Surrogate-model predictions

Within estimated HSE06, the first-neighbour pair formed by an interstitial Fe atom and a single Sb atom replacing Si in diamond cubic Si in Fd-3m is found to have a binding energy for Sb_Si(+1) + Fe_i(+1) → Sb_Si–Fe_i(+2) of -0.4 eV.
Within ML-predicted HSE06, the nearest-neighbour configuration of a single Mn atom replacing Ga and substitutional Zn on the Ga site in alpha-GaN is found to have an energy released by the reaction Mn_Ga(+2) + Zn_Ga(-1) → Mn_Ga–Zn_Ga(+1) of 1.09 eV.